These calculated values have been blurred a little, so none is exact

- cubic BN, C_B-Mg_B complex: approximate HSE06 transition level above valence band (+1/0) 0.07 eV
- wurtzite GaN, complex of a B atom occupying a Ga site and a Ga vacancy: approximate HSE06 (remark: B_Ga–v_Ga can rearrange into a lower defect) transition level for -1/-2 relative to the VBM 2.05 eV